# Neural-network predictions (not calculations)

hexagonal yttrium magnesium antimonide (YMgSb2) [P-62m] | ML-r2SCAN+rVV10 | formation energy -0.77 eV atom⁻¹
AgMnSbS5 [P21/m] | ML-HSE06+D3 | formation energy -0.32 eV atom⁻¹
amorphous 97SiO2–3MgO (mol%) | ML-r2SCAN (remark: a learned potential made the glass) | predicted E_gap (incl. tail states) 5.08 eV
CuPd3P16F48 [F-43m] | ML-r2SCAN+rVV10 | formation energy -2.34 eV atom⁻¹